Estimated by a model fitted to DFT

A complex of Sc substituting for Hf and a Cr_i interstitial in monoclinic HfO2 (space group P21/c) was studied in ML-predicted HSE06, where its binding energy (positive if they attract) (between neutral defects) equals 3.75 eV.